amorphous Si83Al10Lu7 oxide | ML-r2SCAN+rVV10 (remark: a learned potential made the glass) | formation energy -3.03 eV/atom
amorphous Ge43Te43Se14 | ML-r2SCAN+rVV10 (remark: a learned potential made the glass) | formation energy 0.01 eV/atom